orthorhombic hafnium oxide [Pnma], Al substituting for Hf (Al_Hf); an ML model of the study of a defect (r2SCAN, against HSE06's band edges) (remark: further charges may be stable); defect's formation energy in mid-gap, under the growth that favours it 1.7 eV
Si(110)–NbO interface, with Sc segregated at the interface; ML-r2SCAN with HSE06 band edges (remark: this method failed a lab check); electron barrier 0.3 eV
orthorhombic BeSiN2(010) covered by tetragonal TiSb2(101); ML-r2SCAN+rVV10 with HSE06 band edges (remark: this method failed a lab check); electron barrier 3.4 eV
Hg0.0625Cd0.75Mg0.1875Se0.3125Te0.6875/Hg0.3125Mg0.6875Se0.1875Te0.8125 on MgS0.125Te0.875(001); ML-HSE06+SOC (remark: this method failed a lab check); electron barrier from the first layer into the second 0.2 eV